1. Au3Cu2Ge (P63/mmc): ML-r2SCAN predicted energy band gap 0.00 eV